Calculated results with some random noise added

compound; space group; case; functional; remark; result
wurtzite GaN; P63mc; Sn_Ga-Zn_Ga pair; approximate HSE06; -; binding energy (Fermi level at the conduction band's bottom) 0.81 eV
alpha-quartz SiO2; P3221; nearest-neighbor pair of substitutional carbon on the silicon sublattice and carbon at a silicon site; approximate HSE06; -; binding energy (Fermi level at the valence band's top) 0.24 eV
Hf0.5Zr0.5O2 in hafnia's polar orthorhombic form, with Hf and Zr in alternate (001) planes; -; C on O's site next to Y on Zr's site; approximate HSE06; "the host may rearrange around C_O–Y_Zr(+3); the host may rearrange around C_O(+4)"; binding energy associated with C_O(+4) + Y_Zr(-1) → C_O–Y_Zr(+3) 0.62 eV
3C-SiC; F-43m; Al on Si's site next to B on C's site; approximate HSE06; -; energy lowering upon pairing, Al_Si(-1) + B_C(0) → Al_Si–B_C(-1) 0.04 eV
m-HfO2; -; single Si atom replacing Hf adjacent to one Si atom in place of a host Hf atom; approximate HSE06; -; binding energy associated with Si_Hf(0) + Si_Hf(+1) → Si_Hf–Si_Hf(+1) 0.97 eV
beta-Ga2O3; C2/m; single S atom replacing O and one Sn atom in place of a host Ga atom side by side; approximate HSE06; -; E_B (neutral) 0.03 eV
monoclinic ZrO2; P21/c; Mg_Zr-F_i pair; approximate HSE06; "Mg_Zr–F_i(-1) can rearrange into a lower defect; Mg_Zr–F_i can rearrange into a lower defect; the host may rearrange around F_i(0); F_i can rearrange into a lower defect"; binding energy (positive if they attract) (between neutral defects) 0.34 eV
wurtzite AlN; -; nearest-neighbor pair of titanium substituting for aluminum and a lithium atom occupying an aluminum site; approximate HSE06; -; binding energy (attraction positive) for Li_Al(-2) + Ti_Al(+1) → Li_Al–Ti_Al(-1) 1.1 eV